* half-Heusler DyPtSb, Mg atom occupying a Sb lattice site: ML-r2SCAN with HSE06 band edges (remark: further charges may be stable; 4f levels left out) transition level above valence band (0/-1) 0.03 eV
* Sb$_3$AlP$_4$ (P$\bar{4}$3m), Si atom occupying a P lattice site: ML-HSE06 (remark: further charges may be stable) transition level above valence band (0/-1) 0.02 eV
* ZnPdPt2O6 (Pc), Pd on Zn's site: ML-HSE06 (remark: further charges may be stable) transition level above valence band (0/-1) 1.87 eV
* MgCdZn$_2$Se$_4$ (I$\bar{4}$2m), N atom occupying a Se lattice site: ML-r2SCAN+rVV10 with HSE06 band edges (remark: further charges may be stable) transition level above valence band (0/-1) 0.29 eV
* La$_3$GaO$_6$ (Cmc2$_1$), Co atom occupying a Ga lattice site: ML-HSE06 (remark: further charges may be stable) transition level above valence band (0/-1) 2.63 eV
* MgPt$_3$O$_6$ (Cmmm), N atom occupying an O lattice site: ML-r2SCAN with HSE06 band edges (remark: further charges may be stable) transition level above valence band (0/-1) 0.34 eV
* InSnSbO$_6$ (P$\bar{3}$1c), S atom occupying an O lattice site: ML-r2SCAN with HSE06 band edges (remark: further charges may be stable) transition level above valence band (0/-1) 3.89 eV
* ordered In$_{0.5}$Al$_{0.5}$N (I$\bar{4}$2d), Ni atom occupying an In lattice site: ML-r2SCAN with HSE06 band edges (remark: further charges may be stable) transition level above valence band (0/-1) 2.02 eV
* Cu$_2$AlBSe$_4$ (I$\bar{4}$), Th atom occupying a B lattice site: ML-r2SCAN with HSE06 band edges (remark: further charges may be stable) transition level above valence band (0/-1) 1.98 eV
* ordered Ga$_{0.5}$Sc$_{0.5}$N (I$\bar{4}$2d), N antisite on the Ga site: ML-DD-RSH-CAM (remark: further charges may be stable) transition level above valence band (0/-1) 2.86 eV
* tristrontium diantimonide (P$\bar{3}$m1), C atom occupying a Sr lattice site: ML-r2SCAN+rVV10 with HSE06 band edges (remark: further charges may be stable) transition level above valence band (0/-1) 0.87 eV
* Sr$_3$AlSb$_3$ (Cmce), Mg atom occupying an Al lattice site: ML-r2SCAN+rVV10 with HSE06 band edges (remark: further charges may be stable) transition level above valence band (0/-1) 0.03 eV
* calcium cyanamide (R$\bar{3}$m), Li atom occupying a Ca lattice site: ML-r2SCAN with HSE06 band edges (remark: further charges may be stable) transition level above valence band (0/-1) 0.88 eV
* germanium carbide (P3m1), C vacancy: ML-r2SCAN with HSE06 band edges (remark: further charges may be stable) transition level above valence band (0/-1) 2.10 eV
* Sr$_3$Zn$_3$Te$_2$O$_{12}$ (Ia$\bar{3}$d), N atom occupying an O lattice site: ML-HSE06 (remark: further charges may be stable) transition level above valence band (0/-1) 2.59 eV
* SrCu$_2$GeS$_4$ (P3$_2$21), Al atom occupying a Ge lattice site: ML-r2SCAN with HSE06 band edges (remark: further charges may be stable) transition level above valence band (0/-1) 0.15 eV
* RaNb$_2$O$_6$ (Pbam), N atom occupying an O lattice site: ML-HSE06 (remark: further charges may be stable) transition level above valence band (0/-1) 1.66 eV
* AgSi$_6$F$_5$ (Cmcm), Si vacancy: ML-r2SCAN+rVV10 with HSE06 band edges (remark: further charges may be stable) transition level above valence band (0/-1) 0.92 eV
* AlGeO$_3$ (P$\bar{3}$1m), N atom occupying an O lattice site: ML-r2SCAN with HSE06 band edges (remark: further charges may be stable) transition level above valence band (0/-1) 2.49 eV
* La$_2$BiTaO$_7$ (Cmcm), Bi vacancy: ML-HSE06 (remark: further charges may be stable) transition level above valence band (0/-1) 0.83 eV
* LaY7N8 (Fm-3m), Zn on Y's site: ML-HSE06 (remark: further charges may be stable) transition level above valence band (0/-1) 0.02 eV
* ordered Ge$_{0.1875}$Si$_{0.8125}$ (P1), Sb atom occupying a Ge lattice site: ML-r2SCAN with HSE06 band edges (remark: further charges may be stable) transition level above valence band (0/-1) 1.40 eV
* ordered Sn$_{0.5}$Ge$_{0.5}$Te (R3m), Al atom occupying a Ge lattice site: ML-HSE06 (remark: further charges may be stable) transition level above valence band (0/-1) 0.06 eV
* gallium antimonide (F$\bar{4}$3m), Sn atom occupying a Sb lattice site: ML-r2SCAN with HSE06 band edges (remark: further charges may be stable) transition level above valence band (0/-1) 0.00 eV
* CaBe2(PO4)2 (C2), N on O's site: ML-r2SCAN with HSE06 band edges (remark: further charges may be stable) transition level above valence band (0/-1) 2.94 eV
* magnesium germanium phosphide (I$\bar{4}$2d), C atom occupying a P lattice site: ML-r2SCAN with HSE06 band edges (remark: further charges may be stable) transition level above valence band (0/-1) 0.24 eV
* MnCuWO$_4$ (Cm), Cu vacancy: ML-HSE06 (remark: further charges may be stable) transition level above valence band (0/-1) 0.42 eV
* copper ferrite (P$\bar{1}$), Cr atom occupying a Cu lattice site: ML-DD-RSH-CAM (remark: further charges may be stable) transition level above valence band (0/-1) 3.43 eV
* BaB6P3S5 (P-1), S vacancy: ML-DD-RSH-CAM (remark: further charges may be stable) transition level above valence band (0/-1) 2.45 eV
* ordered SnTe$_{0.2}$S$_{0.8}$ (Cc), Te vacancy: ML-r2SCAN with HSE06 band edges (remark: further charges may be stable) transition level above valence band (0/-1) 0.75 eV
* ZnBe2Se3 (Cc), Li on Zn's site: ML-HSE06 (remark: further charges may be stable) transition level above valence band (0/-1) 0.10 eV
* RbIn$_2$GaGe$_2$As$_6$ (P$\bar{1}$), Si atom occupying an As lattice site: ML-HSE06 (remark: further charges may be stable) transition level above valence band (0/-1) 0.05 eV